Machine-learning estimates for materials that may not exist (not calculations).

According to ML-r²SCAN, amorphous Si88Y12 oxide (remark: a learned potential made the glass) has a form. energy of -3.01 eV/atom.